ML estimates for materials that may not exist:

[ML-r2SCAN+rVV10] Sn–Ge–Te glass (4 at.% Sn, 37 at.% Ge and 59 at.% Te) (remark: a learned potential made the glass): Young's modulus = 25.7 GPa
[ML-r2SCAN+rVV10] amorphous Zr23Se49Te28 (remark: a learned potential made the glass): Young's modulus = 27.0 GPa
[ML-r2SCAN+rVV10] amorphous P15Ge7Se64Mg14 (remark: a learned potential made the glass): Young's modulus = 20.1 GPa
[ML-r2SCAN+rVV10] InAlOx glass (In:Al = 55:45) (remark: a learned potential made the glass): Young's modulus = 121 GPa
[ML-r2SCAN+rVV10] Ge–As–Se glass (7 at.% Ge, 53 at.% As and 40 at.% Se) (remark: a learned potential made the glass): Young's modulus = 18.4 GPa
[ML-r2SCAN+rVV10] Si0.51Hf0.3Mg0.15Al0.04Ox glass (remark: a learned potential made the glass): Young's modulus = 94 GPa
[ML-r2SCAN+rVV10] hafnium yttrium aluminum oxynitride glass (Hf0.48Y0.44Al0.08O0.852N0.592) (remark: a learned potential made the glass): Young's modulus = 131 GPa
[ML-r2SCAN+rVV10] Ga0.65Sn0.35Ox glass (remark: a learned potential made the glass): Young's modulus = 129 GPa